These calculated values have been blurred a little, so none is exact

Formula  Case  Method  Result
sapphire (aluminum(III) oxide)  titanium–silicon complex (Ti_{Al}–Si_{Al})  approximate HSE06  binding energy E_b (> 0 is attractive) for Si_{Al}[-] + Ti_{Al}[-] -> (Si_{Al}–Ti_{Al})[2-] 0.27 eV
hafnon (hafnium(IV) silicate)  hydrogen–vacancy complex (H_{i}–V_{O})  approximate HSE06  binding energy E_b (> 0 is attractive) for neutral defects 2.44 eV